Surrogate-model predictions

Calculations on a nearest-neighbor As_Si–Co_i pair in silicon-I with ML-HSE06 hybrid DFT yield a complex binding energy (energy cost of separating the pair) for (As_Si-Co_i)²⁺ formed from As_Si⁺ + Co_i⁺ of -0.51 eV.

Calculations on a nearest-neighbor C_As–Cd_Ga pair in ZB gallium arsenide with surrogate HSE06 hybrid DFT yield a complex binding energy (energy cost of separating the pair) for (C_As-Cd_Ga)²⁻ formed from C_As⁻ + Cd_Ga⁻ of -0.25 eV.

With ML-predicted HSE06 hybrid DFT, we obtain for a nearest-neighbor Ta_Hf–Ti_Hf pair in hafnium oxide (space group Pca21) a complex binding energy (energy cost of separating the pair) for neutral defects of 1.26 eV.

Calculations on interstitial Co next to interstitial K in HfZrO4 (space group Pc) (an ordered alloy) with ML-HSE06 hybrid DFT yield a complex binding energy (energy cost of separating the pair) for (Co_i-K_i)⁰ formed from Co_i⁻ + K_i⁺ of 0.4 eV.